Machine-learning estimates, not calculations

4H-SiC, nearest-neighbour configuration of substitutional Pd on the Si site and the F_i defect by ML-predicted HSE06 → binding energy (positive if they attract) (Pd_Si(0) + F_i(-1) → Pd_Si–F_i(-1)) 0.73 eV
beta-Si3N4, calcium substituting for silicon paired with an O_i interstitial by surrogate HSE06 (remark: shallow levels aren't counted) → distance of the +1/0 level below the conduction band 5.31 eV
wurtzite GaN, nearest-neighbour pair of F at an interstitial site and C occupying one N site by estimated HSE06 → energy gain upon C_N(-1) + F_i(-1) → C_N–F_i(-2) -0.46 eV
HfZrO4 (Pc), single Zr atom replacing O as a nearest neighbour of one Ge atom in place of a host Zr atom, an ordered alloy by surrogate HSE06 (remark: shallow levels aren't counted) → 0/-2 level, VBM-referenced 4.32 eV
h-BN, nearest-neighbour pair of one C atom in place of a host N atom and interstitial Li by estimated HSE06 → reaction energy gain for C_N(0) + Li_i(+1) → C_N–Li_i(+1) 0.22 eV
sapphire (Al2O3), complex of Hf in place of one Al atom and K replacing an Al atom by ML-predicted HSE06 (remark: shallow levels aren't counted) → CBM-referenced depth of ε(-2/-3) 0.14 eV
C (Fd-3m), Cu migration by the vacancy mechanism, diamond-cubic, on C's site, paired with a vacancy of C, charge -1 by ML-estimated r2SCAN → diffusion barrier 7.52 eV
o-HfO2 (Pca21), F_O substitutional defect immediately neighbouring the Nb-on-Hf substitution by surrogate HSE06 (remark: shallow levels aren't counted) → E(-2/-3) − E_VBM 5.53 eV